# Values estimated by a neural network for possibly hypothetical materials (not first-principles results)

rhombohedral boron subphosphide (10-11)/tetragonal lead titanate (210) was studied in ML-r2SCAN+rVV10 (remark: this method failed a lab check), where its interface separation energy equals 2.24 J/m^2.
bilayer Sb₂AsSe₂ was studied in ML-r2SCAN+rVV10 (remark: this method failed a lab check), where its separation work equals 0.374 J/m^2.
Within ML-DFT (r2SCAN), Sn₄Se₄S (#11) is found to have an estimated band gap of 0.08 eV.
V₃Pd deposited on SiGe(100) was studied in ML-r2SCAN with HSE06 band edges (remark: this method failed a lab check), where its Schottky barrier Φn equals 0.63 eV.
Within ML-r2SCAN with HSE06's shift, amorphous As39La14Te47 (remark: a learned potential made the glass; this method failed a lab check) is found to have an estimated Eg (Tauc) of 0.91 eV.
A silver monovacancy in BiAgPdSe₃ (#19) was studied in ML-hybrid DFT (HSE06) (remark: further charges may be stable), where its (0/−) thermodynamic transition level above the valence band edge equals 0.01 eV.
Within ML-r2SCAN with HSE06's shift, amorphous Nb-La-B-O (cation ratio Nb:La:B = 47:36:17) (remark: a learned potential made the glass; this method failed a lab check) is found to have an estimated Eg (Tauc) of 4.54 eV.
Within ML-r2SCAN+rVV10, amorphous Al-Ta-Hf-O (cation ratio Al:Ta:Hf = 40:38:22) (remark: a learned potential made the glass) is found to have a Young's modulus of 123 GPa.
The (0001) face of bismuth(III) telluride (Bi₂Te₃) (#166) (from the bulk band edges) was studied in ML-r2SCAN+rVV10, where its ionisation energy equals 5.25 eV.
Within ML-r2SCAN+rVV10 with HSE06 band edges, the hexagonal tungsten disulfide (0001)/orthorhombic strontium zirconate (010) heterointerface, fit 2 is found to have a hole barrier from WS₂ into SrZrO₃ of 1.16 eV.
amorphous Ge-Al-Zn-O (cation ratio Ge:Al:Zn = 62:31:7) was studied in ML-r2SCAN+rVV10 (remark: a learned potential made the glass), where its gravimetric density equals 3.90 g/cc.
Within ML-r2SCAN+U, Zr₂ZnPb₃C₂O₁₂ (#2) is found to have a bulk modulus K of 83 GPa.
the tetragonal potassium tetrafluoroaluminate (001)/tetragonal InGaP₂(001) [zincblende (100)] heterointerface was studied in ML-r2SCAN+rVV10 with HSE06 band edges, where its hole barrier from KAlF₄ into InGaP₂ equals -4.95 eV.
Within ML-r2SCAN with HSE06 band edges, zirconium at the zinc position in Zn₈TeSe₇ (#216) (remark: further charges may be stable) is found to have a (0/−) thermodynamic transition level above the valence band edge of 2.40 eV.
monoclinic tantalum diantimonide (001)/cubic potassium oxide (110), fit 3 was studied in ML-r2SCAN+rVV10 (remark: this method failed a lab check), where its interface separation energy equals 1.60 J/m^2.
Within ML-r2SCAN+rVV10, the LaThC(01-18) surface (#160) is found to have an E_vac − EF of 2.66 eV.
amorphous Si21As12Se67 was studied in ML-hybrid DFT (HSE06) (remark: a learned potential made the glass), where its estimated E_gap (excl. tail states) equals 2.69 eV.
Molybdenum diffusion via vacancies in Mo₅Mn₃ (#186) (path: the easiest) was studied in ML-r2SCAN on a learned potential's paths, where its migration barrier equals 1.21 eV.
The (10-10) surface of BeAcAlO4 (P-3m1) was studied in ML-DFT (r2SCAN), where its E_surf equals 1.19 J/m^2.
Within ML-DFT (r2SCAN), La₂CoMg₃ (#69) is found to have a bulk modulus K of 36.6 GPa.
Within ML-DD-RSH-CAM, a barium monovacancy in BaAg₂SnOS₃ (#1) (remark: further charges may be stable) is found to have a (0/−) thermodynamic transition level above the valence band edge of 0.12 eV.
Within ML-DFT (r2SCAN), the Hf₂Sc₆NO₂(001) surface (#12) is found to have an E_surf of 1.49 J/m^2.
Be₃V₇Cr₅Pd₆ (#119) was studied in ML-DFT (r2SCAN), where its elastic shear modulus equals 79 GPa.
KNaY₂Hf₂O₈ (#113) was studied in ML-DFT (r2SCAN), where its elastic shear modulus equals 48.2 GPa.
Sr4Sn2Se9 (Pbam) was studied in ML-hybrid DFT (HSE06), where its ε_inf equals 6.63.
Within ML-r2SCAN+rVV10, PtC4O2N2H10Cl2 (P21/c) is found to have an elastic shear modulus of 6.5 GPa.
Within ML-DFT (r2SCAN), Ba2Zn3In3Pd6 (Cmce) is found to have an elastic shear modulus of 24.2 GPa.
Within ML-DFT (r2SCAN), lutetium(III) chloride (LuCl₃) (#221) is found to have an effective hole mass of 1.42 m_e.
Within ML-DFT (r2SCAN), the Nb₂Al(103) surface (#139) is found to have an E_surf of 2.12 J/m^2.
TaGaRhIr (#47) was studied in ML-DFT (r2SCAN), where its bulk modulus K equals 258 GPa.
Within ML-HSE06 with spin–orbit coupling, the In₀.₅Ga₀.₅As₀.₆₂₅Sb₀.₃₇₅/In₀.₈₇₅Ga₀.₁₂₅As₀.₅P₀.₅ heterojunction, coherently strained to (001)-oriented InP (remark: this method failed a lab check) is found to have an electron barrier from In₀.₅Ga₀.₅As₀.₆₂₅Sb₀.₃₇₅ into In₀.₈₇₅Ga₀.₁₂₅As₀.₅P₀.₅ of -0.11 eV.
Tl2AgCuCl6 (I4/mmm) was studied in ML-r2SCAN+U+rVV10, where its estimated band gap equals 0.15 eV.